Rough figures, taken from calculations and perturbed at random.

In the approximate hybrid DFT (HSE06) description of the boron-selenium pair (B_Si–Se_Si) in c-Si, the E_bind for neutral pair from neutral constituents (> 0 is attractive) is 1.29 eV.
The entry for the nitrogen-strontium pair (N_O–Sr_Hf) in ferroelectric orthorhombic HfO2 records the approximate hybrid DFT (HSE06) E_bind for neutral pair from neutral constituents (> 0 is attractive) as about 2.41 eV.
For the carbon-tin pair (C_O–Sn_In) in bixbyite In2O3 (Ia-3), approximate hybrid DFT (HSE06) gives the E_bind for neutral pair from neutral constituents (> 0 is attractive) as 0.1 eV.
Applied to Li on Zn's site next to a vacancy of Zn in wurtzite ZnO (P63mc) (remark: a level of Li_Zn(0) may be missing; Li_Zn probably holds its hole too weakly here), approximate hybrid DFT (HSE06) gives the E_bind for neutral pair from neutral constituents (> 0 is attractive) as about 0.67 eV.
Next is the germanium-oxygen pair (Ge_Al–O_i) in alpha-Al2O3 (R-3c), where approximate hybrid DFT (HSE06) puts the E_bind for neutral pair from neutral constituents (> 0 is attractive) at about 1.77 eV.
